{"compound": "Hf3Pt12Sn", "space_group": "P4/mmm, no. 123", "method": "ML-r2SCAN", "interband ε2 (1 eV)": 21.1}
{"compound": "Sc4SnP2", "space_group": "Cmcm, no. 63", "method": "ML-r2SCAN", "interband ε2 (1 eV)": 15.4}
{"compound": "Cr3C", "space_group": "Fm-3m, no. 225", "method": "ML-r2SCAN", "interband ε2 (1 eV)": 37.8}
{"compound": "PtPdRhGa", "space_group": "P4mm", "method": "ML-r2SCAN", "interband ε2 (1 eV)": 42.1}
{"compound": "TiRh3Ge2", "space_group": "P6_3/mmc, no. 194", "method": "ML-r2SCAN", "interband ε2 (1 eV)": 27.8}
{"compound": "Ge2Ga8Sc", "space_group": "C2/m, no. 12", "method": "ML-r2SCAN", "interband ε2 (1 eV)": 71}
{"compound": "Pt5Mg4Al", "space_group": "P-1, no. 2", "method": "ML-r2SCAN", "interband ε2 (1 eV)": 21.2}
{"compound": "Zn2Ga5Cu2Pt2Rh8", "space_group": "P2_1/m, no. 11", "method": "ML-r2SCAN", "interband ε2 (1 eV)": 29.2}
{"compound": "Sc3TiBe16V4", "space_group": "P4_2/mmc, no. 131", "method": "ML-r2SCAN", "interband ε2 (1 eV)": 36.3}
{"compound": "Mg2IrGa3", "space_group": "C2/c, no. 15", "method": "ML-r2SCAN", "interband ε2 (1 eV)": 25.5}
{"compound": "Mg12Cu3Ag", "space_group": "P4/mmm, no. 123", "method": "ML-r2SCAN", "interband ε2 (1 eV)": 38.7}
{"compound": "AgTe2S4", "space_group": "P-42m, no. 111", "method": "ML-r2SCAN", "interband ε2 (1 eV)": 7.9}
{"compound": "Sr6CoIr", "space_group": "P-31c", "method": "ML-r2SCAN", "interband ε2 (1 eV)": 25.5}
{"compound": "CaPdP", "space_group": "P6_3/mmc, no. 194", "method": "ML-r2SCAN", "interband ε2 (1 eV)": 4.63}
{"compound": "Au2InPdBi4", "space_group": "I-4, no. 82", "method": "ML-r2SCAN+rVV10", "interband ε2 (1 eV)": 44.5}
{"compound": "HfVAu4", "space_group": "P4/mmm", "method": "ML-r2SCAN", "interband ε2 (1 eV)": 26.2}